Predictions of a model fitted to DFT for materials that may not exist (not calculations):

When a dilute Ca dopant in Ni is calculated with ML-DFT (r2SCAN), the ΔH$_{sol}$ (elemental solute reference) is 1.81 eV.
We ran ML-DFT (r2SCAN) on a dilute Ni dopant in Al and found that its ΔH$_{sol}$ (elemental solute reference) is -0.92 eV.